These calculated values have been blurred a little, so none is exact.

Modelling migration of the Ta_Rh–V_Rh pair in Rh with approximate r2SCAN meta-GGA, one finds that the solute-vacancy binding energy (positive if they attract) is about -0.05 eV.
With the approximate LDA (VASP, on a learned potential's structure, grain ang: 16, mesh ang: 48, relaxed ang: 10) functional, the segregation energy per defect for a (10-11) grain boundary in ruthenium with interstitial carbon at both site 2 and site 3 works out to about -0.5 eV.
The approximate HSE06 hybrid DFT prediction for the migration barrier (at least along [1 0 -1]) of Al migration by the interstitial mechanism in Si (Fd-3m, diamond-cubic, charge +1) is about 1.1 eV.
The approximate HSE06 hybrid DFT prediction for the partition energy (inside Si0.5Ge0.5 less inside Si) of the Si0.5Ge0.5/Si(110) heterostructure with an interfacial Ge or Si atom replaced by P (1.19×10¹⁴ per cm²) (remark: the alloy is an ordered stand-in) is about -0.03 eV.
